A fitted model's guesses for materials that may not exist:

We ran ML-DFT-r2SCAN on CsAsO3 (P4_2/mbc) (remark: without LO-TO splitting) and found that its top zone-centre optical mode is 946 cm-1. When HfVBr6 (P-31m) is calculated with ML-r²SCAN+U+rVV10 (remark: without LO-TO splitting), the top zone-centre optical mode is 254 cm-1. We ran ML-DFT-r2SCAN on K2Hg(SO4)2 (R-3m) (remark: without LO-TO splitting) and found that its top zone-centre optical mode is 1199 cm-1. We ran ML-HSEsol on RbNb2SbTe10 (Pc) (remark: without LO-TO splitting) and found that its top zone-centre optical mode is 248 cm-1. When TlCaBrCl4 (Pnma) is calculated with ML-HSEsol (remark: without LO-TO splitting), the top zone-centre optical mode is 294 cm-1. When Nb3Fe11Ge3C6 (Fmmm) is calculated with ML-DFT-r2SCAN (remark: without LO-TO splitting), the top zone-centre optical mode is 776 cm-1. When Zn2CdS3 (Cmc21) is calculated with ML-r²SCAN+rVV10 (remark: without LO-TO splitting), the top zone-centre optical mode is 328 cm-1. When ZnGa2Te2S2 (P1) is calculated with ML-r²SCAN+rVV10 (remark: without LO-TO splitting), the top zone-centre optical mode is 334 cm-1. When ScRu2P2 (I4/mmm) is calculated with ML-DFT-r2SCAN (remark: without LO-TO splitting), the top zone-centre optical mode is 442 cm-1. We ran ML-r²SCAN+U on Sc2MoO6 (C2/c) (remark: without LO-TO splitting) and found that its top zone-centre optical mode is 881 cm-1. When AgIn3Sb2S2 (Pbam) is calculated with ML-r²SCAN+rVV10 (remark: without LO-TO splitting), the top zone-centre optical mode is 287 cm-1. We ran ML-r²SCAN+U+rVV10 on MnCa2I6 (P-31m) (remark: without LO-TO splitting) and found that its top zone-centre optical mode is 206 cm-1. When BaSr2Ag9 (R-3m) is calculated with ML-DFT-r2SCAN (remark: without LO-TO splitting), the top zone-centre optical mode is 159 cm-1. We ran ML-DFT-r2SCAN on MnZnSnGeS6 (P21/c) (remark: without LO-TO splitting) and found that its top zone-centre optical mode is 401 cm-1. When lithium iodate (R-3) is calculated with ML-DFT-r2SCAN (remark: without LO-TO splitting), the top zone-centre optical mode is 792 cm-1. We ran ML-DFT-r2SCAN on BeAu2Br8 (P21/c) (remark: without LO-TO splitting) and found that its top zone-centre optical mode is 485 cm-1.